Estimated by a model fitted to DFT

[ML-HSE06] 4H-SiC (P63mc), nearest-neighbor pair of substitutional Sn on the Si sublattice and Cl in place of one C atom (remark: shallow levels aren't counted): ε(+2/+1) above the valence band maximum = 1.98 eV
[ML-predicted HSE06] monoclinic HfO2 (P21/c), complex of Cu substituting for Hf and a Sr_Hf substitution (remark: shallow levels aren't counted): +1/0 level, VBM-referenced = 0.35 eV